# Estimates from a network trained on simulations for real and hypothetical materials

## tetragonal ScPd$_5$Ag$_4$ [P4/mmm]
ML-r²SCAN results
C11: 174 GPa

## monoclinic C$_{10}$H$_{10}$N$_4$O$_6$Zn [P2$_1$/c]
ML-r²SCAN results
predicted band gap including spin-orbit coupling: 2.98 eV